Machine-learning estimates, not calculations

monoclinic HfO2, interstitial N adjacent to a single Cu interstitial | surrogate HSE06 (remark: shallow levels aren't counted) | transition level for +3/+2 relative to the VBM: 1.9 eV